Machine-learning estimates, not calculations

Q: What does surrogate r2SCAN+rVV10 give for a tetragonal W5Si3 (110)/CsCl-type TbZn (110) stack?
A: The work per unit area to separate the interface into two free surfaces is 3.29 J/m^2.

Q: What does surrogate r2SCAN+rVV10 give for an orthorhombic Y3Ge4 (001)/CsCl-type NdZn (100) stack?
A: The work per unit area to separate the interface into two free surfaces is 2.03 J/m^2.